These calculated values have been blurred a little, so none is exact.

For Mo Σ3(111) with O_i at GB site 2, the segregation energy per defect expected from approximate r²SCAN (VASP, on a learned potential's structure, cutoff ev: 450, mesh ang: 32, semicore: True) is about -2.56 eV.
For the segregation energy per defect of a Σ = 11 (113) CSL boundary in iridium with one O atom in each of voids 1 and 2, approximate LDA (VASP, on a learned potential's structure, mesh ang: 32) yields -2.0 eV.
Result for a (10-15) grain boundary in Ru with C in hole 3 and O for its tight atom, approximate DFT-r2SCAN level, segregation energy per defect: -1.97 eV.
This section concerns a Σ7(123) grain boundary in Rh with S in hole 1, whose segregation energy per defect in approximate DFT-r2SCAN is about -1.6 eV.
Property: segregation energy per defect; system: a Mo Σ3(111) grain boundary with a vacancy at the loose site; approximate r²SCAN (VASP, on a learned potential's structure, grain ang: 15, mesh ang: 32, relaxed ang: 10) value: about -2.5 eV.
